# Machine-learning estimates

At the ML-DFT-r2SCAN level, SnPuBa<sub>3</sub>O<sub>6</sub> (R-3) shows an enthalpy of formation of -2.8 eV/atom.
According to ML-DFT-HSE06, UMgCuS<sub>4</sub> (Imma) has an estimated VBM–CBM gap of 1.6 eV.
At the ML-r²SCAN+rVV10 level, amorphous Fe51Al49 oxynitride with 63% N (remark: a learned potential made the glass) shows an elastic modulus of 158 GPa.
At the ML-DFT-r2SCAN level, Sn6MnZn (P-6m2) shows an enthalpy of formation of 0.1 eV/atom.